# Approximate values from a learned model for materials that may not exist

[ML-r2SCAN+U] vanadium oxide (V4O9) (Cmmm, no. 65): hole mass (along c) = 4.4 m_e
[ML-r2SCAN] OSe2Y2 (Pnma, no. 62): hole mass (along c) = 0.92 m_e
[ML-r2SCAN+rVV10] AsCaSbSr2 (C2/c, no. 15): hole mass (along c) = 0.56 m_e
[ML-r2SCAN] Pu2Np2SnHg2S11 (Cm): hole mass (along c) = 7.9 m_e
[ML-r2SCAN] AsCd2LuO6 (R3, no. 146): hole mass (along c) = 4.4 m_e
[ML-r2SCAN+rVV10] Cl15F7In8Te (Cm, no. 8): hole mass (along c) = 7.1 m_e
[ML-r2SCAN] K2AlAgH6 (P-3m1): hole mass (along c) = 1.32 m_e
[ML-r2SCAN] barium chromium tantalum sulfide (Ba4Cr2TaS9) (P321, no. 150): hole mass (along c) = 1.26 m_e
[ML-r2SCAN] NiCaF4 (R3m): hole mass (along c) = 9.6 m_e
[ML-r2SCAN+U] magnesium technetium nickel oxide (Mg3Tc2Ni4O14) (P3, no. 143): hole mass (along c) = 9.1 m_e
[ML-r2SCAN+rVV10] lithium vanadium telluride (Li3VTe4) (Pmn2_1, no. 31): hole mass (along c) = 1.18 m_e
[ML-r2SCAN] CaCdOS (P63mc): hole mass (along c) = 2.48 m_e
[ML-r2SCAN] O5Sb2Sn (Pnma, no. 62): hole mass (along c) = 3.1 m_e
[ML-r2SCAN+rVV10] ErI3 (Cmcm): hole mass (along c) = 0.52 m_e
[ML-r2SCAN] MnOPbS (Cmc2_1, no. 36): hole mass (along c) = 2.62 m_e
[ML-r2SCAN] Ba2Ca3N8W2Zn (P1, no. 1): hole mass (along c) = 4.5 m_e